formula, space group, functional, surface energy [J/m^2]
La₆PO₁₂ (10-10), R-3, ML-DFT-r2SCAN, 0.71
Ba₂GaNbO₆ (21-30), P6₃mc, ML-DFT-r2SCAN, 1.11